# Machine-learning estimates for real and hypothetical materials

ML-r2SCAN run on Zn3Ag3Ba in Pmmn, No. 59 finished: reflectance (650 nm) = 73.1 %
ML-r2SCAN run on Sn9CrTi2 in R-3m, No. 166 finished: resistivity times mean free path along worst axis = 27.8 ×10⁻¹⁶ Ω m²
ML-r2SCAN run on TiMoAu6 in Amm2 finished: highest plasma frequency = 3.65 eV
ML-r2SCAN run on Ga3AuLa in Cmcm, No. 63 finished: reflectance (550 nm) = 56.0 %
ML-r2SCAN run on Mg4U in Imma, No. 74 finished: longitudinal sound speed = 4.16 km/s
ML-HSE06 run on HgNa2GeS4(110) surface in I-42m, No. 121, from the bulk band edges finished: electron affinity = 2.78 eV
ML-r²SCAN + SOC run on Al2HfO5 in P2_1/c, No. 14 finished: conduction spin splitting = 0.0 meV
ML-r²SCAN+rVV10 and r²SCAN run on Sc2Te2S in P321, No. 150 finished: largest harvesting figure = 0.61 GPa
ML-r2SCAN run on SnAgYMg in F-43m, No. 216 finished: resistivity times mean free path = 19.8 ×10⁻¹⁶ Ω m²
ML-r²SCAN+rVV10 run on Cu18H20La2N10O12 in P-1 finished: predicted least direct gap slope with log volume = 0.38 eV
ML-r²SCAN+rVV10 run on InIBr2 in P-1 finished: hole density of states mass = 4.1 m_e
ML-r2SCAN run on LaAcO3 in C2/m, No. 12 finished: predicted least direct gap = 3.85 eV
ML-r2SCAN run on K4Si2SeSO4 in Cmm2, No. 35 finished: hole density of states mass = 8.6 m_e
ML-r²SCAN+rVV10 run on amorphous Ta94Y6 oxide (remark: a learned potential made the glass) finished: mean bond length = 1.982 Å
ML-r²SCAN+U shifted to the HSE06 gap run on BaMoF5 in C2/c finished: birefringence at long wavelengths = 0.0235
ML-r²SCAN+rVV10 run on Cs3P2Cl9 in P-3m1, No. 164 finished: zero point energy = 27.2 meV/atom
ML-r2SCAN run on Ni4Pt4Sc5 in I4/m finished: spin polarisation at Fermi level = -6 %
ML-r²SCAN shifted to the HSE06 gap run on Nb2O5 (niobium pentoxide) in Pmma, No. 51 finished: refractive index at 589 nm = 2.26
ML-r2SCAN run on Sr2Ag3As in Cm finished: states at Fermi level = 0.276 per eV per atom
ML-r²SCAN+U run on Co2Sb2O7 in C2/m, No. 12 finished: distance to the next valence band of its spin = 0.031 eV
ML-r²SCAN+rVV10 run on MgCd3S4 in I-42m finished: vibrational free energy (50 K) = 35.1 meV/atom
ML-r²SCAN+rVV10 run on Hg3Se2Te in Cc, No. 9 finished: cohesive energy with spin-orbit coupling = 1.85 eV/atom
ML-r²SCAN+rVV10 shifted to the HSE06 gap run on KSbCl6 in C2/c, No. 15 finished: Abbe number = 20.6
ML-r2SCAN run on LuYCF2 in P3m1, No. 156, at 300 K finished: frequency below which heat is carried (90%) = 219 cm-1